According to ML-DFT-HSE06, a C-on-N substitution in Ca3Y2N4 (calcium yttrium nitride) (No. 15) (remark: further charges may be stable) has an ε(0/1-) − E_v of 1.14 eV.
At the ML-r²SCAN with HSE06 band edges level, the F vacancy in CsAsF6 (No. 166) (remark: further charges may be stable) shows an ε(0/1-) − E_v of 5.52 eV.
According to ML-DFT-HSE06, a Li-on-Be substitution in BeSiAsP (No. 9) (remark: further charges may be stable) has an ε(0/1-) − E_v of 0.05 eV.
At the ML-DD-RSH-CAM level, antisite Mg on the K sublattice in KMg4P3 (potassium magnesium phosphide) (No. 166) (remark: further charges may be stable) shows an ε(0/1-) − E_v of 2.25 eV.
According to ML-DFT-HSE06, the Ru vacancy in intermetallic RuAg (No. 198) (remark: further charges may be stable) has an ε(0/1-) − E_v of 0.57 eV.
According to ML-r²SCAN with HSE06 band edges, antisite O on the Hf sublattice in Sr3HfO5 (strontium hafnium oxide) (No. 123) (remark: further charges may be stable) has an ε(0/1-) − E_v of 1.60 eV.
At the ML-DFT-HSE06 level, an interstitial Pt atom in Na6MnF12 (sodium manganese fluoride) (No. 2) (remark: further charges may be stable) shows an ε(0/1-) − E_v of 2.89 eV.
According to ML-DFT-HSE06, a P interstitial in MgP2O6 (No. 162) (remark: further charges may be stable) has an ε(0/1-) − E_v of 5.67 eV.
According to ML-DFT-HSE06, a Cr-on-Mg substitution in BaMgO2 (barium magnesium oxide) (No. 63) (remark: further charges may be stable) has an ε(0/1-) − E_v of 4.10 eV.
At the ML-r²SCAN with HSE06 band edges level, antisite As on the S sublattice in CdIn4As4S (No. 2) (remark: further charges may be stable) shows an ε(0/1-) − E_v of 0.03 eV.
At the ML-r²SCAN+rVV10 with HSE06 band edges level, a Ga-on-Bi substitution in SrBi2O4 (strontium bismuth oxide) (No. 12) (remark: further charges may be stable) shows an ε(0/1-) − E_v of 3.08 eV.
At the ML-r²SCAN+rVV10 with HSE06 band edges level, a N-on-Te substitution in KAgHfTe3 (potassium silver hafnium telluride) (No. 8) (remark: further charges may be stable) shows an ε(0/1-) − E_v of 0.03 eV.
According to ML-r²SCAN with HSE06 band edges, a Mg-on-Ga substitution in AgGaS2 (silver gallium sulfide) (No. 122) (remark: further charges may be stable) has an ε(0/1-) − E_v of 0.14 eV.
According to ML-r²SCAN with HSE06 band edges, O on N's site in Sr3Zn3W2N8 (Pmn21) (remark: further charges may be stable) has an ε(0/1-) − E_v of 3.00 eV.
According to ML-r²SCAN+rVV10 with HSE06 band edges, a Cr substitutional in P (No. 2) (remark: further charges may be stable) has an ε(0/1-) − E_v of 1.49 eV.
At the ML-r²SCAN with HSE06 band edges level, a Mg-on-In substitution in InPS4 (No. 82) (remark: further charges may be stable) shows an ε(0/1-) − E_v of 0.74 eV.
At the ML-DFT-HSE06 level, a Br-on-S substitution in CuSCN (No. 160) (remark: further charges may be stable) shows an ε(0/1-) − E_v of 1.01 eV.
According to ML-DFT-r2SCAN, an Al substitutional in Si (No. 227) (remark: further charges may be stable) has an ε(0/1-) − E_v of 0.06 eV.
According to ML-DFT-HSE06, the Hf vacancy in HfAs2O7 (No. 205) (remark: further charges may be stable) has an ε(0/1-) − E_v of 2.17 eV.
At the ML-DFT-HSE06 level, the Sb vacancy in Y3Au3Sb4 (yttrium gold antimonide) (No. 220) (remark: further charges may be stable) shows an ε(0/1-) − E_v of 0.78 eV.
At the ML-r²SCAN with HSE06 band edges level, a N-on-O substitution in LiSrB5O9 (No. 14) (remark: further charges may be stable) shows an ε(0/1-) − E_v of 2.57 eV.
At the ML-r²SCAN with HSE06 band edges level, a Mg-on-Y substitution in CaY2S4 (calcium yttrium sulfide) (No. 62) (remark: further charges may be stable) shows an ε(0/1-) − E_v of 0.36 eV.
According to ML-r²SCAN+rVV10 with HSE06 band edges, antisite S on the Zn sublattice in ordered ZnS0.5Se0.5 (No. 8) (remark: further charges may be stable) has an ε(0/1-) − E_v of 1.64 eV.
At the ML-DFT-HSE06 level, a Si-on-B substitution in Ba3(BO3)As (No. 194) (remark: further charges may be stable) shows an ε(0/1-) − E_v of 1.10 eV.